# Predictions of a model fitted to DFT for materials that may not exist (not calculations)

1. monoclinic Bi3S6Y (P2_1/m), neutral vacancy on the Y sublattice, Y-rich: ML-r2SCAN+rVV10 E_form 7.98 eV
2. triclinic CsS3Si (P-1), neutral vacancy on the Cs sublattice, Cs-rich: ML-r2SCAN+rVV10 E_form 4.57 eV